Surrogate-model predictions

θ-Al2O3 (C2/m), Nb on Al's site next to interstitial F
functional: surrogate HSE06 hybrid DFT
pair binding energy (> 0 is attractive) for Nb_Al (q = +2) + Fᵢ (q = -1) → (Nb_Al-Fᵢ) (q = +1): 1.66 eV